| Crystal | Symmetry | System | Method | Remark | Result |
|---|---|---|---|---|---|
| Li5V12O30 | C2/m | - | ML-r2SCAN meta-GGA | - | shear modulus 46.1 GPa |
| SrB2S4 | Cccm | B vacancy, in the growth that favours it most | ML-r2SCAN+rVV10 with HSE06 band edges | further charges may be stable | defect formation enthalpy with the Fermi energy at midgap 2.06 eV |
| Gd2FeRh3 | P63/mmc | neutral iron vacancy, Fe-rich | ML-r2SCAN meta-GGA | - | energy of formation 1.66 eV |
| NiMn2O8 | P-3 | for T = 300 K | ML-r2SCAN meta-GGA | - | lattice thermal conductivity κ_pure of isotopically pure material 2.78 W/m-K |
| Ti2ZnNi5O10 | P4/mmm | - | ML-r2SCAN+U | without LO-TO splitting | highest Γ-point phonon frequency 711 1/cm |
| C20H13N3S | I222 | N vacancy | ML-r2SCAN+rVV10 with HSE06 band edges | further charges may be stable | transition level ε(1+/0) measured from the VBM 0.19 eV |
| amorphous SiO2/HfO2 with an oxide layer of 75% Mo and 25% Ta | - | - | ML-r2SCAN meta-GGA | a learned potential made the glass; this method failed a lab check; the HfO2 is largely crystalline | threshold voltage shift -0.265 V |
| CrN on amorphous Al2O3 | - | - | ML-r2SCAN meta-GGA | a learned potential made the glass; this method failed a lab check | effective workfunction Φ_eff 3.92 eV |
| bilayer FeCl2 | - | - | ML-r2SCAN+rVV10 | this method failed a lab check | reversible work of separation per unit interface area 0.207 J m⁻² |
| CuRuO4 | P2/c | - | ML-r2SCAN meta-GGA | - | formation enthalpy -0.83 eV per atom |
| diberyllium carbide | Fm-3m | silver-on-beryllium substitution, under the most favorable growth conditions for the defect | ML-r2SCAN with HSE06 band edges | further charges may be stable | defect formation enthalpy with the Fermi energy at midgap 4.42 eV |
| Ga3AlN4 | Cm | Mg on Ga's site, in the growth that favours it most | ML-r2SCAN with HSE06 band edges | further charges may be stable | defect formation enthalpy with the Fermi energy at midgap 0.70 eV |
| amorphous Se0.58Si0.35Ge0.07 | - | - | ML-r2SCAN+rVV10 | a learned potential made the glass | Young's modulus E 16.9 GPa |
| tetragonal Sr2TiO4(001) deposited on rhombohedral InF3(0001) | - | - | ML-r2SCAN+rVV10 with HSE06 band edges | - | valence band step from InF3 to Sr2TiO4 4.59 eV |
| PdTi9O20 | I-4 | - | ML-r2SCAN meta-GGA | - | electron band mass 4.0 mₑ |
| HfTiRh | I4mm | - | ML-r2SCAN meta-GGA | - | plasma energy 3.88 eV |